Update: Sr$_{0.95}$Fe$_{0.05}$O ML-estimated high-frequency dielectric constant is 4.35.
Sr$_{3}$Cu$_{3}$As$_{4}$O$_{16}$ — ML-estimated electronic permittivity: 3.1